InAs/In0.0625Al0.9375As on GaSb(001) by ML-HSE06+SOC (remark: this method failed a lab check) -> electron barrier from the first layer into the second 0.9 eV
Al0.375Ga0.625N/In0.0625Al0.9375N on GaN(0001) by ML-HSE06+SOC (remark: this method failed a lab check) -> electron barrier from the first layer into the second 0.6 eV
GaAs0.125P0.875/Al0.125Ga0.875P on ZnS(110) by ML-HSE06+SOC (remark: this method failed a lab check) -> electron barrier from the first layer into the second -0.1 eV
MgS0.3125Se0.6875/MgSe on GaAs(001) by ML-HSE06+SOC (remark: this method failed a lab check) -> electron barrier from the first layer into the second 0.0 eV